These calculated values have been blurred a little, so none is exact

approximate r2SCAN gives Co interstitial, q = +2 in HfO2 (P21/c) (monoclinic, unpaired electrons: 1) (remark: If the spin changes on the way, to 3 unpaired electrons, the barrier in r2SCAN could be as low as 3.10 eV; If the spin changes on the way, to 3 unpaired electrons, the barrier in HSE06 could be as low as 2.89 eV) a migration energy (along [1 0 1]) of 2.98 eV.

approximate HSE06 predicts that Al in place of one Si atom next to a Ga_Si substitution in silicon has a binding energy of the 0 complex of 0.94 eV.

approximate HSE06 gives Ca on Y's site next to Ge on Y's site in cubic Y2O3 a binding energy (positive if they attract) (Ca_Y(-1) + Ge_Y(-1) → Ca_Y–Ge_Y(-2)) of -0.48 eV.

approximate HSE06 predicts that Mg on the B sublattice and the C_N substitutional defect on neighbouring sites in h-BN (P63/mmc) has a binding energy (positive if they attract) (Fermi level at the valence band's top) of 0.69 eV.

approximate HSE06 gives the V_Zn defect directly beside one Li atom in place of a host Zn atom in zinc-blende ZnSe (remark: Li_Zn–v_Zn can rearrange into a lower defect) a -1/-2 thermodynamic level (from VBM) of 1.25 eV.

approximate HSE06 gives the B_C substitutional defect and the H_i defect side by side in 4H-SiC a binding energy (positive if they attract) (B_C(-1) + H_i(-1) → B_C–H_i(-2)) of -0.42 eV.

approximate HSE06 predicts that the O_As-V_As complex in zinc-blende AlAs (F-43m) (remark: the host may rearrange around O_As–v_As(+1); O_As–v_As can rearrange into a lower defect) has a defect-pair binding energy for O_As(+1) + v_As(0) → O_As–v_As(+1) of 0.87 eV.

approximate HSE06 predicts that one Sb atom in place of a host Sn atom adjacent to Ta at a site normally held by Sn in rutile SnO2 (P42/mnm) (remark: at or just beyond a band edge in HSE06) has a +2/0 level relative to the VBM of 2.78 eV.

approximate r2SCAN gives carbon migration by the interstitial mechanism in Y3Al5O12 (Ia-3d) (garnet, charge +4) a migration enthalpy (in all three dimensions) of 2.31 eV.

approximate HSE06 gives F in place of one O atom next to a vacancy on the O site in monoclinic ZrO2 a ε(+1/0) above the valence band maximum of 4.89 eV.

approximate HSE06 predicts that one P atom in place of a host Si atom paired with one B atom in place of a host Si atom at nearest-neighbour distance in beta-Si3N4 (remark: some electrons of B_Si–P_Si(-4) may be the host's own; B_Si–P_Si(-4) may not be converged; some electrons of P_Si(-3) may be the host's own) has a binding energy associated with B_Si(-1) + P_Si(-3) → B_Si–P_Si(-4) of -1.62 eV.

approximate HSE06 gives the nearest-neighbour configuration of an empty In lattice site and Sn substituting for Ga in crystalline InGaZnO4, with Ga and Zn ordered in rows (remark: the host may rearrange around Sn_Ga–v_In(+1); Sn_Ga–v_In can rearrange into a lower defect; the host may rearrange around v_In(0)) a reaction energy gain for Sn_Ga(+1) + v_In(0) → Sn_Ga–v_In(+1) of 0.38 eV.